Crystal, Space group, System, Theory, Remark, Result
hexagonal Ga(IO₃)₃, P6₃, -, ML-r2SCAN, -, r2SCAN-calculated ε_inf 3.8
cubic Ir, Fm3̄m, single zirconium impurity atom, ML-r2SCAN, -, solution enthalpy referenced to the pure solute element -2.3 eV
CaNi2GeC, Cmcm, -, ML-r2SCAN, -, predicted bandgap 0.0 eV
trigonal Bi₂Zn, P3̄m1, -, ML-r2SCAN+rVV10, -, intraband plasma frequency 7.8 eV
Bi3RhS6, P21, -, ML-r2SCAN+rVV10, -, shear modulus G 22 GPa
orthorhombic Ga₂Au₃In₃, Pbam, -, ML-r2SCAN+rVV10, -, E_f -0.2 eV/atom
monoclinic Ca₂YNbO₆, P2₁/c, -, ML-r2SCAN, -, ε∞ 4.3
(100) orthorhombic Sr₂GaAsO₅ surface, Cmc2₁, from the bulk band edges, ML-r2SCAN+rVV10, -, ionisation energy 4.7 eV
Li (110) deposited on ZnCdTe₂ (001) (P4̄m2) [zincblende (100)], -, -, ML-r2SCAN+rVV10, this method failed a lab check, work of separation W_sep 1.3 J/m2
amorphous Hf₀.₈P₀.₂O₁.₈N₀.₂/4H-SiC insulator-semiconductor interface, -, -, ML-r2SCAN with hybrid band edges, a learned potential made the glass; this method failed a lab check, conduction band offset (insulator relative to the semiconductor) 1.2 eV
rhombohedral Sc₄Co₃, R3̄m, -, ML-r2SCAN, -, intraband plasma frequency 2.4 eV
a-GaO₀.₆N₀.₆, -, -, ML-r2SCAN, a learned potential made the glass, static dielectric constant 13
trigonal SrCa₃P₂I₂, P3m1, -, ML-r2SCAN, -, electron effective mass m* 0.6 m_e
cubic Sr₁₆Be₃AlCd₄, P4̄3m, -, ML-HSE06, -, predicted bandgap 0.0 eV
rhombohedral Sc₂NiGeO₆, R3, temp. 300 K, ML-r2SCAN+U, -, isotope-pure lattice thermal conductivity (LTC) 12 W/m·K
monoclinic La₄Sc₂O₉, P2₁/c, -, ML-HSE06, -, static dielectric constant 24
tetragonal Hf₅H₈, I4/m, -, ML-PBEsol, -, shear modulus G 48 GPa
La3AlO6, Cmc21, Ga on Al's site, ML-DD-RSH-CAM, further charges may be stable, donor level (0/+) above Ev 1.4 eV
Ba2YAlTe5, Cmc21, at 300 K, ML-r2SCAN+rVV10, -, isotope-pure lattice thermal conductivity (LTC) 1.4 W/m·K
orthorhombic BiNbO₄, Pnc2, -, ML-r2SCAN, -, static dielectric constant 46
tetragonal Cs₄Pb₈Sn, I4mm, -, ML-r2SCAN+rVV10, -, electron effective mass m* 0.5 m_e
monoclinic SrLaAuSe₃, P2₁/m, Au vacancy (VAu), ML-HSE06, further charges may be stable, acceptor ionization energy (-/0) 0.0 eV
Ga₂AsP (001)/Mg interface, -, -, ML-r2SCAN, -, interfacial energy -0.1 J/m2
cubic CuInCr₄S₈, F4̄3m, -, ML-r2SCAN and HSE06, -, ε∞ 8
triclinic Bi₇Ti₁₆SbO₄₄, P1, -, ML-r2SCAN, -, incompressibility 98 GPa
SnTe (110) deposited on Bi₂In₄S₉ (001), -, -, ML-r2SCAN+rVV10, this method failed a lab check, work of separation W_sep 0.5 J/m2
tetragonal Ni₅Sb₂, P4mm, -, ML-PBEsol, -, predicted bandgap 0.0 eV
triclinic C₆H₂₀BGaO, P1̄, -, ML-HSE06, -, E_f -0.3 eV/atom
BiBF6, P-1, -, ML-r2SCAN+U, -, predicted bandgap 5.9 eV
orthorhombic Sr₃FeO₄, Cmm2, -, ML-r2SCAN, -, shear modulus G 46 GPa
(111) orthorhombic MgIn₂Sn₃ surface, Cmmm, -, ML-r2SCAN, -, specific surface energy 0.4 J/m2
hexagonal Ca₂YAg₆, P6/mmm, -, ML-r2SCAN, -, intraband plasma frequency 5.1 eV